A single Bi ↔ Sn site swap in SnBi (Fm-3m) (charge: 0) was studied in ML-r²SCAN+rVV10, where its swap energy ΔE_swap for two nearby atoms equals 0.2 eV. Sr₂MgAs₂ (Ibam) was studied in ML-hybrid DFT (HSE06), where its estimated band gap equals 1.7 eV. C migration by the vacancy mechanism in Mo5C6 (P63/mcm) (path: the easiest) was studied in ML-r²SCAN on a learned potential's paths, where its migration barrier E_m equals 2.6 eV. Within ML-DFT (r2SCAN), the (221) surface of AgAu3 (Pm-3m) is found to have an E_vac − E_F of 4.8 eV. Within ML-r²SCAN+rVV10 with HSE06 band edges, a K₂O(111)/SrS(100) stack is found to have a VBO (K₂O relative to SrS) of 1.1 eV. Within ML-DFT (r2SCAN), the PtSi/AlGaAs₂(001) interface is found to have an interface energy of 0.7 J/m^2. Within ML-r²SCAN+rVV10, InSe monolayer supported on MoSi₂(110) is found to have an ideal work of separation (unrelaxed) of 0.8 J/m^2. the LaRh₃/GaAs(001) interface was studied in ML-DFT (r2SCAN), where its interface energy equals -0.5 J/m^2. Mg(0001) on a BaF₂(110) substrate was studied in ML-r²SCAN+rVV10 (remark: this method failed a lab check), where its work of separation equals 0.4 J/m^2. Ge(110) deposited on InOF(100) was studied in ML-r²SCAN+rVV10 (remark: this method failed a lab check), where its work of separation equals 1.5 J/m^2. Within ML-PBEsol+SOC, CaY₃ZnSb₄Pd₃ (P4mm) is found to have a bulk resistivity at room temperature of 41 μΩ cm. Within ML-hybrid DFT (HSE06), Ba₄CaS₅ (I4/mmm) is found to have an electronic contribution to the dielectric constant of 4.3.